These calculated values have been blurred a little, so none is exact

approximate HSE06 predicts that Sn on Si's site next to interstitial H in silicon has a ε(+1/-1) − E_V of 0.18 eV.
approximate HSE06 predicts that Zr substituting for Hf next to a Zr_Hf substitution in polar orthorhombic HfO2 (space group Pca21) has a binding energy with pair and constituents neutral of 0.04 eV.
approximate HSE06 predicts that a Ge atom occupying a Zr site next to a La_Zr substitution in monoclinic ZrO2 (remark: the host may rearrange around Ge_Zr–La_Zr(+1)) has a E(+2/+1) − E_VBM of 0.37 eV.
approximate HSE06 gives N on C's site next to interstitial H in 4H-SiC (space group P63mc) a binding energy at E_F = the valence band's top of -0.71 eV.
approximate HSE06 gives Sn substituting for Ga as a nearest neighbour of a single H interstitial in wurtzite GaN (space group P63mc) a defect-pair binding energy for Sn_Ga(+1) + H_i(+1) → Sn_Ga–H_i(+2) of -0.4 eV.